Estimated by a model fitted to DFT

F-43m YNiSb(110) on R-3m KNdS2(10-14)
functional: estimated r²SCAN+rVV10
work of separation: 0.88 J/m²

cubic PrB$_6$ (111)/antifluorite K$_2$Te (111)
functional: estimated r²SCAN+rVV10
remark: this method failed a lab check: work of separation
work of separation: 0.57 J/m²